These calculated values have been blurred a little, so none is exact

When migration of interstitial Zr in La2O3 (P-3m1) (hexagonal, charge +2, unpaired electrons: 2) is calculated with approximate HSE06, the migration barrier (within the (0 0 1) plane) is 1.92 eV.

We ran approximate HSE06 on interstitial Fe atoms in charge state 0 in C (diamond-cubic, unpaired electrons: 2) and found that its kinetic barrier to long-range diffusion (in all three dimensions) is 0.41 eV.

When vanadium diffusing interstitially in orthorhombic HfO₂ (Pca2₁) (polar orthorhombic, +2 charge state, unpaired electrons: 3) is calculated with approximate DFT-r2SCAN (remark: r2SCAN's barrier changed by +0.32 eV from the smaller supercell to the larger, so it may not be converged in the cell's size), the Em along [0 0 1] is 2.76 eV.

When B migration by the vacancy mechanism in TiSi2 (Fddd) (C54, on Si's site, paired with a vacancy of Si) is calculated with approximate r2SCAN, the migration enthalpy (along [1 1 0]) is 0.93 eV.